Estimates from a network trained on simulations for possibly hypothetical materials (not first-principles results).

| Compound | Functional | Remark | n-type SBH [eV] |
|---|---|---|---|
| rhombohedral Bi(011̄2)/orthorhombic GeSe(001), coincidence cell 3 | ML-r²SCAN+rVV10 with HSE06 band edges | this method failed a lab check | 0.82 |
| Pm-3m ZrRh3(110) on I-43d Sc4C3(110) | ML-r²SCAN+rVV10 with HSE06 band edges | this method failed a lab check | 0.85 |
| monoclinic NbSb₂(001)/tetragonal BaMoO₄(101), coincidence cell 2 | ML-r²SCAN+rVV10 with HSE06 band edges | this method failed a lab check | 0.60 |
| fcc Al(111)/tetragonal Ga₂Te₅(121) | ML-r²SCAN+rVV10 with HSE06 band edges | this method failed a lab check | 0.64 |
| Fm-3m Ni(111) on Fm-3m BaF2(111), fit 2 | ML-r²SCAN+rVV10 with HSE06 band edges | this method failed a lab check | 3.14 |
| C49 ZrSi₂(001)/CsYTe₂(0001) [R3̄m] | ML-r²SCAN+rVV10 with HSE06 band edges | this method failed a lab check | 1.99 |
| WC-type MoP(101̄0)/chalcopyrite AgGaTe₂(110) | ML-r²SCAN+rVV10 with HSE06 band edges | this method failed a lab check | 0.41 |
| cubic ScAl₃(110)/cubic CaS(100) | ML-r²SCAN+rVV10 with HSE06 band edges | this method failed a lab check | 0.58 |
| orthorhombic Ni₃B(010)/C-type Pr₂O₃(110) | ML-r²SCAN+rVV10 with HSE06 band edges | this method failed a lab check; 4f levels left out | 1.61 |
| tetragonal TaO₂(100)/cubic C(100) | ML-r²SCAN+rVV10 with HSE06 band edges | this method failed a lab check | 4.36 |
| orthorhombic CrB(111)/CuRaO₄(201̄) [C2/m] | ML-r²SCAN+rVV10 with HSE06 band edges | this method failed a lab check | 0.82 |
| trigonal Sc₂C(011̄1)/cubic CsPbF₃(100) | ML-r²SCAN+rVV10 with HSE06 band edges | this method failed a lab check | 0.85 |
| hexagonal BaAg₅(112̄1)/orthorhombic YFeO₃(110) | ML-r²SCAN+rVV10 with HSE06 band edges | this method failed a lab check | 0.91 |
| L21 Co₂FeAl(111)/rhombohedral Ba₂NF(0001) | ML-r²SCAN+rVV10 with HSE06 band edges | this method failed a lab check | 1.19 |
| cubic ScSe(100)/sillenite Bi₁₂GeO₂₀(110) | ML-r²SCAN+rVV10 with HSE06 band edges | this method failed a lab check | 0.45 |
| Pm-3m ScAl3(110) on R-3m GaGeTe(0001) | ML-r²SCAN+rVV10 with HSE06 band edges | this method failed a lab check | 0.24 |
| bcc Cr(110)/HfGeO₄(110) [I4₁/amd] | ML-r²SCAN+rVV10 with HSE06 band edges | this method failed a lab check | 1.51 |
| hexagonal HfB₂(101̄1)/rhombohedral LiCoO₂(0001), coincidence cell 2 | ML-r²SCAN+rVV10 with HSE06 band edges | this method failed a lab check | 2.38 |
| trigonal TiSe₂(0001)/rhombohedral LiTaO₃(112̄0) | ML-r²SCAN+rVV10 with HSE06 band edges | this method failed a lab check | 2.36 |
| hexagonal Hf₅Ge₃(101̄0)/tetragonal KAlF₄(001) | ML-r²SCAN+rVV10 with HSE06 band edges | this method failed a lab check | 2.60 |
| cubic MgPd(110)/cubic CdSe(110) | ML-r²SCAN+rVV10 with HSE06 band edges | this method failed a lab check | -0.20 |
| Fm-3m NbC(100) on I-42m Cu2CdGeTe4(110) | ML-r²SCAN+rVV10 with HSE06 band edges | this method failed a lab check | 0.23 |
| TaN(101̄0) [P6̄m2]/cubic CdS(111)B | ML-r²SCAN+rVV10 with HSE06 band edges | this method failed a lab check | 1.21 |
| Fm-3m Ag(100) on Fm-3m BaF2(111) | ML-r²SCAN+rVV10 with HSE06 band edges | this method failed a lab check | 3.25 |
| hexagonal NiSb(101̄1)/tetragonal AgAlS₂(110) | ML-r²SCAN+rVV10 with HSE06 band edges | this method failed a lab check | 1.55 |
| Im-3m Fe(110) on P-3m1 SnS2(0001) | ML-r²SCAN+rVV10 with HSE06 band edges | this method failed a lab check | 0.73 |
| hexagonal Ti(0001)/trigonal Nd₂O₂Se(0001), coincidence cell 2 | ML-r²SCAN+rVV10 with HSE06 band edges | this method failed a lab check; 4f levels left out | 0.47 |
| TiSi₂(010) [Cmcm]/trigonal Cs₂PtC₂(101̄0) | ML-r²SCAN+rVV10 with HSE06 band edges | this method failed a lab check | 1.50 |
| tetragonal MnGa(001)/tetragonal Ba₂ZrO₄(001) | ML-r²SCAN+rVV10 with HSE06 band edges | this method failed a lab check | 0.77 |
| P21/m HfTe3(001) on R-3m BaGeF6(11-20), fit 3 | ML-r²SCAN+rVV10 with HSE06 band edges | this method failed a lab check | 2.89 |
| Pm-3n Mo3Ga(100) on R-3 NiTiO3(0001) | ML-r²SCAN+rVV10 with HSE06 band edges | this method failed a lab check | 1.05 |
| tetragonal TiGa₃(001)/trirutile MgSb₂O₆(001), coincidence cell 2 | ML-r²SCAN+rVV10 with HSE06 band edges | this method failed a lab check | 0.27 |